Estimated by a model fitted to DFT

{"formula": "wurtzite ZnO", "case": "N on O's site next to Sn on Zn's site", "xc": "ML-estimated HSE06", "binding energy of the +1 complex [eV]": 1.81}
{"formula": "3C-SiC", "sg": "F-43m", "case": "O in place of one C atom next to interstitial Be", "xc": "surrogate HSE06", "association energy for O_C(0) + Be_i(0) → O_C–Be_i(0) [eV]": 1.53}
{"formula": "ferroelectric orthorhombic HfO2", "case": "complex of substitutional Sr on the Hf site and Fe at an interstitial site at nearest-neighbour separation", "xc": "surrogate HSE06", "binding energy in the neutral charge state [eV]": 5.07}
{"formula": "hexagonal La2O3", "case": "Si on La's site next to interstitial Be", "xc": "estimated HSE06", "remark": "shallow levels aren't counted", "ε(+1/-1) referenced to the valence band edge [eV]": 4.73}